Estimates, from a fitted model

The tabulated ML-estimated elastic constant C44 of Dy0.81Y0.19MnO3 is 83 GPa.
# ML-estimated elastic constant C44 of KAg13: 39 GPa